Machine-learning estimates, not calculations

{"compound": "monoclinic HfO2", "system": "niobium–arsenic complex (Nb_Hf–As_O)", "method": "surrogate DFT-HSE06", "association energy for Fermi level at the conduction band minimum (isolated defects minus complex) [eV]": 0.32}
{"compound": "diamond cubic Si", "system": "phosphorus–gallium complex (P_Si–Ga_Si)", "method": "ML-predicted DFT-HSE06", "association energy for (Ga_Si–P_Si)[0] formed from Ga_Si[-1] + P_Si[+1] (isolated defects minus complex) [eV]": 0.78}
{"compound": "wurtzite GaN", "space_group": "P63mc", "system": "Re on Ga's site next to interstitial Li", "method": "surrogate DFT-HSE06", "association energy for (Re_Ga–Li_i)[-1] formed from Re_Ga[-1] + Li_i[+1] + e⁻ (isolated defects minus complex) [eV]": 0.83}
{"compound": "low quartz (SiO2)", "system": "potassium–strontium complex (K_i–Sr_Si)", "method": "estimated DFT-HSE06", "association energy for neutral pair from neutral constituents (isolated defects minus complex) [eV]": 7.12}
{"compound": "θ-Al2O3", "space_group": "C2/m", "system": "Si on Al's site next to interstitial Cl", "method": "ML-predicted DFT-HSE06", "association energy for (Si_Al–Cl_i)[+2] formed from Si_Al[+1] + Cl_i[+1] (isolated defects minus complex) [eV]": -0.4}